ML-HSE predicts that Co on Nb's site in BaNbSbO6 [P-31c] (remark: further charges may be stable) has a transition level above valence band (0/-1) of 1.49 eV.

ML-HSE gives terbium on the nitrogen site in monoclinic TbNO$_{4}$ [No. 15] (remark: further charges may be stable; 4f levels left out) a transition level above valence band (0/-1) of 2.85 eV.

ML-HSE predicts that Fe on Zn's site in Ag2ZnSiTe2Se2 [Fmm2] (remark: further charges may be stable) has a transition level above valence band (0/-1) of 1.04 eV.

ML-DD-RSH-CAM gives chromium at the germanium position in tetragonal Na$_{6}$GeI$_{8}$ [No. 82] (remark: further charges may be stable) a transition level above valence band (0/-1) of 2.83 eV.

ML-r2SCAN+rVV10 with HSE06 band edges predicts that silver at the cadmium position in orthorhombic ordered Hg$_{0.25}$Cd$_{0.75}$Se [No. 31] (remark: further charges may be stable) has a transition level above valence band (0/-1) of 0.30 eV.

ML-r2SCAN+rVV10 with HSE06 band edges predicts that indium at the tin position in tetragonal zinc tin antimonide [No. 122] (remark: further charges may be stable) has a transition level above valence band (0/-1) of 0.00 eV.

ML-HSE predicts that manganese at the lithium position in monoclinic Li$_{3}$BaP$_{2}$ [No. 12] (remark: further charges may be stable) has a transition level above valence band (0/-1) of 1.14 eV.

ML-HSE gives silicon at the nitrogen position in orthorhombic Mg$_{2}$VN$_{3}$ [No. 36] (remark: further charges may be stable) a transition level above valence band (0/-1) of 2.16 eV.

ML-r2SCAN+rVV10 with HSE06 band edges gives silver at the cadmium position in cubic ordered CdTe$_{0.25}$Se$_{0.75}$ [No. 215] (remark: further charges may be stable) a transition level above valence band (0/-1) of 0.47 eV.

ML-HSE gives a vacancy on the oxygen sublattice in tetragonal yttrium niobate [No. 88] (remark: further charges may be stable) a transition level above valence band (0/-1) of 4.88 eV.

ML-r2SCAN+rVV10 with HSE06 band edges gives Ca on In's site in Cu2In2Te3S [C2] (remark: further charges may be stable) a transition level above valence band (0/-1) of 0.01 eV.

ML-r2SCAN with HSE06 band edges gives vanadium at the scandium position in orthorhombic scandium tungstate (remark: further charges may be stable) a transition level above valence band (0/-1) of 4.67 eV.

ML-DD-RSH-CAM predicts that aluminum at the antimony position in monoclinic NaSb [No. 14] (remark: further charges may be stable) has a transition level above valence band (0/-1) of 0.69 eV.

ML-r2SCAN+rVV10 with HSE06 band edges predicts that Ge on V's site in Al2VTe4 [P-3m1] (remark: further charges may be stable) has a transition level above valence band (0/-1) of 0.95 eV.

ML-DD-RSH-CAM predicts that interstitial hydrogen in trigonal calcium metaantimonate [No. 162] (remark: further charges may be stable) has a transition level above valence band (0/-1) of 6.39 eV.

ML-r2SCAN with HSE06 band edges predicts that silicon at the boron position in rhombohedral BaAl$_{2}$O(BO$_{3}$)$_{2}$ [No. 155] (remark: further charges may be stable) has a transition level above valence band (0/-1) of 4.54 eV.

ML-HSE gives B on Cr's site in AgCrS2 [P63/mmc] (remark: further charges may be stable) a transition level above valence band (0/-1) of 1.47 eV.

ML-r2SCAN with HSE06 band edges gives carbon at the oxygen position in triclinic Pr$_{5}$Si$_{2}$O$_{8}$(SeO$_{3}$)$_{3}$F [No. 2] (remark: further charges may be stable; 4f levels left out) a transition level above valence band (0/-1) of 3.20 eV.

ML-r2SCAN with HSE06 band edges gives silver at the magnesium position in tetragonal MgIn$_{2}$SiAs$_{4}$ [No. 121] (remark: further charges may be stable) a transition level above valence band (0/-1) of 0.22 eV.

ML-HSE predicts that bromine at the selenium position in monoclinic In$_{3}$AsSe$_{3}$ [No. 8] (remark: further charges may be stable) has a transition level above valence band (0/-1) of 1.08 eV.

ML-DD-RSH-CAM gives interstitial I in H3OI [Pm-3m] (remark: further charges may be stable) a transition level above valence band (0/-1) of 3.04 eV.

ML-DD-RSH-CAM predicts that tin on the cadmium site in tetragonal Sn$_{2}$CdGeTe$_{4}$ [No. 121] (remark: further charges may be stable) has a transition level above valence band (0/-1) of 0.34 eV.

ML-HSE gives C on Si's site in SiN3 [Imma] (remark: further charges may be stable) a transition level above valence band (0/-1) of 2.89 eV.

ML-HSE predicts that iron at the indium position in rhombohedral ordered InAs$_{0.5}$P$_{0.5}$ [No. 160] (remark: further charges may be stable) has a transition level above valence band (0/-1) of 0.43 eV.

ML-HSE predicts that S vacancy in Li2ZnGeS4 [Pmn21] (remark: further charges may be stable) has a transition level above valence band (0/-1) of 3.03 eV.

ML-DD-RSH-CAM gives lithium at the cadmium position in tetragonal Ag$_{2}$CdSiTe$_{4}$ [No. 121] (remark: further charges may be stable) a transition level above valence band (0/-1) of 0.02 eV.

ML-HSE gives aluminum at the copper position in monoclinic NiCuB$_{2}$O$_{5}$ [No. 14] (remark: further charges may be stable) a transition level above valence band (0/-1) of 3.54 eV.

ML-DD-RSH-CAM predicts that silver on the strontium site in orthorhombic SrYAgSe$_{3}$ [No. 63] (remark: further charges may be stable) has a transition level above valence band (0/-1) of 0.13 eV.

ML-HSE gives oxygen at the phosphorus position in orthorhombic ZnSeP$_{14}$ [No. 62] (remark: further charges may be stable) a transition level above valence band (0/-1) of 1.37 eV.

ML-DD-RSH-CAM predicts that a vacancy on the cobalt sublattice in monoclinic RbCoIrS$_{3}$ [No. 11] (remark: further charges may be stable) has a transition level above valence band (0/-1) of 1.11 eV.

ML-DD-RSH-CAM predicts that sulfur at the phosphorus position in monoclinic cadmium tetraphosphide [No. 14] (remark: further charges may be stable) has a transition level above valence band (0/-1) of 0.64 eV.

ML-HSE predicts that O on F's site in BaF2 [Pnma] (remark: further charges may be stable) has a transition level above valence band (0/-1) of 4.29 eV.